All results below come from a machine-learned surrogate that estimates what the named method would give; none is a calculation or measurement. Some random noise has been added.

Our ML-HSE06 estimate of the interstitial-to-cluster binding energy for the complex formed when the Al_i defect joins the Te2V complex in silicon (remark: all defects neutral) is about 3.27 eV.
What does ML-HSE06 give for the complex binding energy (sum of the two neutral formation energies minus that of the neutral pair) of a defect pair in zinc-blende ZnSe with Y substituting for Zn next to the Ti interstitial? 0.37 eV.
For reference, the ML-r2SCAN+rVV10 film-substrate work of separation (including relaxation, with the impurity remaining on the surface where it is more stable) for NiAl(110) in contact with CoSi2(111) (fluorite structure) across an interface containing 13.3 atoms of O per square nanometre (remark: this method has passed no lab check, and failed one on pairs that react) is 1.27 J/m².
ML-r2SCAN+rVV10 relaxed work of adhesion for Nb(110) on fluorite-type CaF2(111) with an amount of O equivalent to 1.00 ML trapped beneath the film (remark: this method failed a lab check: a work of adhesion's change between two substrates): 0.4 J/m2.
The ML-r2SCAN number for the work of separation of NiAl(110) bonded to Co2Si-type Ni2Si(210) with Al at a dose of 1.0e15 cm^-2 in between (remark: not checked against measurements) is 2.4 J/m².
Checked the ML-HSE06 pairing energy (isolated neutral defects minus neutral pair, positive if bound) for a complex of the C_N substitutional defect and Ag at a site normally held by N at nearest-neighbour separation in Si2N2O and got 1.5 eV.
For Sc(0001) bonded to TiSi-ended Ti5Si3(0001) (Mn5Si3 structure) with 2.1e14 atoms/cm² of B in between (remark: not checked against measurements), the ML-r2SCAN interfacial work of separation (both surfaces relaxed, impurity retained by the one that binds it more strongly) is 3.4 J/m2.
When the In-on-Al substitution as a nearest neighbour of the Cr interstitial in LaAlO3 (R-3c) is treated with ML-HSE06, the neutral binding energy (referenced to the two isolated neutral defects, positive if pairing is favoured) is about 0.9 eV.
Turning to the first-neighbour pair formed by Cu on the Si sublattice and Ba on the Si sublattice in SiGe (F-43m) (remark: all defects neutral), the ML-HSE06 defect-defect binding energy amounts to 1.2 eV.
When the first-neighbour pair formed by Ta on the Ge sublattice and a substitutional S atom in Ge is treated with ML-HSE06, the pair dissociation energy (energy needed to split the neutral pair into isolated neutral defects) is 1.3 eV.
